For ZrSiP (Pnma), the room-temperature ML-estimated thermal conductivity is 0.35 W/(cm K).
For Sr$_{1.9}$La$_{0.1}$RhO$_{4}$, the room-temperature ML-estimated thermal conductivity is 0.013 W/(cm K).
For Ca$_{4.93}$Nd$_{0.07}$P$_{3}$O$_{12}$F, the room-temperature ML-estimated thermal conductivity is 0.021 W/(cm K).